Neural-network predictions (not simulated directly)

ML-r2SCAN run on TaB/AlN(000-1) Schottky junction finished: interface energy = 3.34 J/m²
ML-r2SCAN run on a-HfO2–Mo3W interface (remark: a learned potential made the glass; this method failed a lab check) finished: metal gate effective work function = 3.83 eV